Estimated by a model fitted to DFT

{"compound": "polar orthorhombic HfO2", "system": "complex of Ba in place of one Hf atom and a Be_Hf substitution", "method": "ML-predicted HSE06", "binding energy evaluated at the host's own trapped hole's level [eV]": 0.17}